Machine-learning estimates, not calculations

I4/mmm Y2BiO2(001) on Cmcm NiB(111) was studied in estimated r²SCAN+rVV10, where its ideal work of separation (W_sep) equals 2.82 J/m2.
cubic platinum(111) on a cubic niobium-tin(100) substrate was studied in estimated r²SCAN+rVV10, where its ideal work of separation (W_sep) equals 5.03 J/m2.